Estimates from a network trained on simulations

With ML-r2SCAN with HSE06 band edges, we obtain for an Au3In/AlP (110) Schottky junction (remark: this method failed a lab check) an n-type Schottky barrier of 1.07 eV.
Calculations on a Mg5Ga2/Ge (100) Schottky junction with ML-r2SCAN with HSE06 band edges (remark: this method failed a lab check) yield an n-type Schottky barrier of 0.44 eV.
With ML-r2SCAN with HSE06 band edges, we obtain for a HfAl3/Si (110) Schottky junction, with interfacial Sr (remark: this method failed a lab check) an n-type Schottky barrier of 0.39 eV.
With ML-r2SCAN with HSE06 band edges, we obtain for NiP3 on 4H-SiC(0001) (remark: this method failed a lab check) an n-type Schottky barrier of 0.73 eV.
Calculations on V2B3 on AlN(0001) with ML-r2SCAN with HSE06 band edges (remark: this method failed a lab check) yield an n-type Schottky barrier of 2.81 eV.
With ML-r2SCAN with HSE06 band edges, we obtain for a NiGe/AlN (0001) Schottky junction (remark: this method failed a lab check) an n-type Schottky barrier of 2.59 eV.
With ML-r2SCAN with HSE06 band edges, we obtain for a ZrNi2Ga/Si (100) Schottky junction (remark: this method failed a lab check) an n-type Schottky barrier of 0.35 eV.
With ML-r2SCAN with HSE06 band edges, we obtain for IrSi on 3C-SiC(001) (remark: this method failed a lab check) an n-type Schottky barrier of 0.62 eV.